Surrogate-model predictions for real and hypothetical materials

## Cl8MnPb3 (#21)
ML-r2SCAN+U+rVV10 results
me*: 0.68 m0

## AlGdO3(10-14) slab (#167)
ML-DFT (r2SCAN) results
surface energy: 1.52 J m-2

## B14H10F2N2 (P21/c)
ML-hybrid DFT (HSE06) results
predicted bandgap: 5.28 eV

## bilayer LiAlP2S6
ML-r2SCAN+rVV10 results
remark: this method failed a lab check
W_sep: 0.230 J m-2

## MgRb2S4Si (#73)
ML-r2SCAN+rVV10 results
me*: 0.52 m0

## amorphous Si20Ge14As41Se25
ML-hybrid DFT (HSE06) results
remark: a learned potential made the glass
predicted energy gap excluding band tails: 1.86 eV

## Pt, dilute limit of Y doping
ML-DFT (r2SCAN) results
heat of solution with respect to the pure elemental solute: -3.85 eV

## AlB8Ta3 (#191)
ML-r2SCAN, quasi-harmonic to first order results
αV/3 at 300 K (r2SCAN): 7.3 10⁻⁶/K

## CuZnGaSe3 (Cm), Si on Ga's site
ML-r2SCAN with HSE06 band edges results
remark: further charges may be stable
donor level (+/0) above Ev: 1.20 eV

## ε-Co (#213), dilute limit of La doping
ML-DFT (r2SCAN) results
heat of solution with respect to the pure elemental solute: 3.08 eV

## In4LaZn5Zr2 (#8)
ML-DFT (r2SCAN) results
electrical resistivity at 300 K: 38.5 μΩ cm

## AlAs(110)/Cu2WS4(001) stack
ML-r2SCAN+rVV10 results
remark: this method failed a lab check
ideal work of separation: 0.25 J m-2

## Cu2GeMgO4(1 3 1) slab (#12), from the bulk band edges
ML-hybrid DFT (HSE06) results
ionization energy: 5.41 eV

## junction between Ga0.375In0.625As and Mg0.625Zn0.375Se grown on InP(001)
ML-HSE06 + spin-orbit coupling results
remark: this method failed a lab check
CBO (second layer − the first layer): 0.93 eV

## I4/mmm NbPd3(001) on Pnma BiF3(100)
ML-r2SCAN+rVV10 results
remark: this method failed a lab check
ideal work of separation: 2.17 J m-2

## amorphous Ge28Sb16As11S45
ML-r2SCAN+rVV10 results
remark: a learned potential made the glass
per-atom formation energy: -0.13 eV atom⁻¹